# Values estimated by a neural network for known or invented materials (not first-principles results)

When C15H26Br2N2Sr (space group P1) is calculated with ML-r2SCAN+rVV10, the hole mass is 9.6 m_e.

When PuK2S3 (space group Cc) is calculated with ML-r2SCAN, the electron effective mass is 12.1 m_e.

When the (110) surface of Sr6Fe8S15 (space group I4/m) (from the bulk band edges) is calculated with ML-HSE06, the ionization potential is 4.36 eV.

We ran ML-r2SCAN on amorphous Pd39Lu29W23P9 (remark: a learned potential made the glass) and found that its density is 12.70 g/cm³.

When Fr4FeMo3O12 (space group Cm) is calculated with ML-r2SCAN+U, with HSE06's ε∞, the static dielectric constant is 8.4.

When Y7Lu3B9 (space group Immm) is calculated with ML-r2SCAN, the resistivity at 300 K is 83 μΩ cm.

We ran ML-r2SCAN+rVV10 on ordered I1.5Br1.5N (space group P-1) and found that its hole mass is 1.27 m_e.

When 1L-HfSe2/Au (111) is calculated with ML-r2SCAN+rVV10 with HSE06 band edges (remark: this method failed a lab check), the electron barrier is 0.25 eV.

We ran ML-HSE06 + SOC on InGaP (50% In)/In0.125Al0.875As0.5625Sb0.4375, strained to GaAs (110) (remark: this method failed a lab check) and found that its electron barrier from the first layer into the second is -0.24 eV.

We ran ML-r2SCAN on a (010)-oriented Mo6B5 surface (space group Amm2) and found that its work function is 4.36 eV.

We ran ML-r2SCAN with HSE06 band edges on HfGa3 on Si(111), with segregated Al (remark: this method failed a lab check) and found that its electron barrier is 0.53 eV.

When 1L-GeS/TaN (110) is calculated with ML-r2SCAN+rVV10 with HSE06 band edges (remark: this method failed a lab check), the electron barrier is 1.22 eV.

We ran ML-r2SCAN and r2SCAN+rVV10 on Lu4Ru2SeS9 (space group Ibca) and found that its static dielectric constant is 16.0.

We ran ML-r2SCAN on a (0001)-oriented Sn2In3AgCa3 surface (space group P-31m) and found that its work function is 3.41 eV.

When a Fm-3m KH (100)/Fm-3m GeTe (111) stack is calculated with ML-r2SCAN+rVV10 with HSE06 band edges, the valence offset (film less substrate) is -1.72 eV.

When Lu2SeClOF (space group P63/m) is calculated with ML-r2SCAN, the estimated band gap is 3.28 eV.

We ran ML-HSE06 on NiTaHO4 (space group Pccn) and found that its estimated band gap is 4.16 eV.

When the Al host with Li solute at T = 850 K is calculated with ML-r2SCAN, the free energy of segregation to grain boundaries is -0.20 eV.

We ran ML-r2SCAN with HSE06's shift on amorphous Si67Sn14P13La6 oxide (remark: a learned potential made the glass; this method failed a lab check) and found that its estimated Tauc gap is 5.31 eV.

We ran ML-r2SCAN with HSE06 band edges on the O vacancy in TaDyO4 (space group C2/c) (remark: further charges may be stable; 4f levels left out) and found that its transition level above valence band (+1/0) is 3.85 eV.

When TaLaO4 (space group P2_1/c) is calculated with ML-r2SCAN, the static dielectric constant is 49.6.

When NdPd6Au5 (space group Cmcm) is calculated with ML-r2SCAN, the bulk modulus is 149 GPa.

When Ni on Al's site in Al3Ga5O12 (space group Ia-3d) is calculated with ML-HSE06 (remark: further charges may be stable), the transition level above valence band (0/-1) is 1.65 eV.

We ran ML-r2SCAN+rVV10 on TiFe2Ge (space group Fm-3m) (temperature: 300) and found that its mean lattice thermal conductivity with one isotope of each element at 300 K by the Boltzmann equation in r2SCAN is 67 W/(m K).